Estimates, from a fitted model

Each compound, then its ML-estimated volume per atom [Å³]
Ge3Se4 is 25.6
La4Si3S6O6 is 18.30
Cs2ClAu3 is 31.5
Sn3NiAl is 20.6
BiSbS4 is 24.0
Nb2GeSi2Ir5 is 14.39
Sr3Sm2O5Cl2 is 18.84
Ga0.98Fe0.02Ni is 12.15
Ru4Ho3Ge4 is 17.61
LuLiCs2Cl6 is 28.4
antimony(V) bromide (SbBr5) is 36.6
TaLiBr2O8 is 14.26
MgCaSrAs2 is 26.5
triclinic GaH9N3Cl3 (No. 2) is 11.93
VTiOBr7 is 30.6
KH6C2PO3Te is 13.32
CdH3BrO5 is 12.10
GdSe4Si2 is 24.8
Tm5Sb2.85Bi0.15 is 26.5
LaH5Se2PO7 is 12.50
Ir2TaSi2 is 14.50
CoH7C7O5 is 10.17
Mn3Sc2Se12Si3 is 23.6
Ca10Co3Sb6MoO30 is 12.02
NiSn(LaO3)2 is 12.78
C4.5P1.5H6O5 is 10.73
Bi2O7Sn2 is 13.36
YC4BrO10 is 15.92
Ni3Lu7 is 23.0
monoclinic LiInGe2O6 (No. 15) is 11.99
Y5N3 (P63/mcm) is 18.67
Pd2Hf5La4 is 26.1